Properties predicted by machine learning for materials that may not exist:

Q: What does ML-r2SCAN+rVV10 with HSE06 band edges give for F-43m GaP(110) on Pnma GdGaO3(100) (remark: 4f levels left out)?
A: The valence band offset (film relative to the substrate) is 3.43 eV.

Task: estimate the ML-r2SCAN+rVV10 result for ordered Cd0.75Zn0.25Te in No. 186.
Answer: hole effective mass 0.70 mₑ

Task: estimate the ML-r2SCAN+rVV10 with HSE06 band edges result for I41/amd YSi2(001) on F-43m BeTe(100) (remark: this method failed a lab check).
Answer: n-SBH 1.83 eV

Task: estimate the ML-r²SCAN result for Tc on ZrO2 (remark: a learned potential made the glass; this method failed a lab check).
Answer: effective gate work function φm,eff 4.23 eV

Q: What does ML-r2SCAN+rVV10 give for a (111)-oriented yttrium oxyborate surface in No. 36?
A: The γ_surf is 1.30 J/m^2.

Task: estimate the ML-r²SCAN result for Co4GeP3 in No. 6.
Answer: bulk modulus B0 199 GPa

Q: What does ML-r2SCAN+rVV10 give for ordered SiSe0.5S1.5 in No. 156?
A: The αV/3 at 300 K is 10.2 ×10⁻⁶ K⁻¹.

Q: What does ML-r2SCANh give for TiK2Sb2Se6 in No. 12?
A: The εs is 68.

Task: estimate the ML-r²SCAN result for YTa2NbO6 in Cmcm (at 300 K).
Answer: isotope-pure lattice thermal conductivity (LTC) 23.2 W/(m K)

Task: estimate the ML-r²SCAN result for a (010)-oriented GaZnNOF6 surface in No. 44.
Answer: ionisation energy 8.14 eV

Task: estimate the ML-r2SCAN+rVV10 result for MgCoLiSe3 in P3m1.
Answer: predicted band-gap energy 0.45 eV

Task: estimate the ML-r2SCAN+rVV10 result for Sc3GaO6 in Cmc21.
Answer: isotope-pure κph at T = 300 K, averaged over directions (BTE, r2SCAN) 4.9 W/(m K)